# Predictions of a model fitted to DFT for possibly hypothetical materials (not first-principles results)

Calculations on the Ag(111)/Zr-terminated ZrB2(0001) interface with ML-r²SCAN+rVV10 (remark: this method failed a lab check) yield an angle of contact of 0 deg.